Surrogate-model predictions

ML-estimated HSE06 predicts that Al on Hf's site next to Li on Hf's site in o-HfO2 in Pca21 has a stabilization energy of the pair in Al_Hf(0) + Li_Hf(0) → Al_Hf–Li_Hf(0) of 1.37 eV.

ML-HSE06 gives zirconium substituting for gallium next to an extra, interstitial nitrogen atom in wurtzite GaN a binding energy (positive if they attract) (Zr_Ga(+1) + N_i(+1) → Zr_Ga–N_i(+2)) of -0.47 eV.